None of the values below was calculated or measured; each is a machine-learned estimate of what the named method would yield. Some random noise has been added.

Note that the ML-HSE pair binding energy (energy of the isolated neutral defects minus that of the neutral pair) for 1L-WSe2 containing a single bismuth atom replacing Se and sulfur substituting for Se as nearest neighbours is about 0.2 eV.
[ML-HSE] The binding energy E_b for neutral pair from neutral constituents (> 0 is attractive) for the complex formed by C incorporated on the O sublattice and a Co interstitial defect in rutile O₂Ti is 2.58 eV.
For a system consisting of Nb on C's site next to Te on C's site in C (Fd-3m), the ML-HSE binding energy (positive if they attract) (between neutral defects) is about 1.6 eV.
The ML-HSE result for the binding energy E$_{b}$ (neutral defects, isolated defects minus complex) of a defect pair of a Cd dopant on a Zn site and a P dopant on a Te site in ZnTe is 0.6 eV.
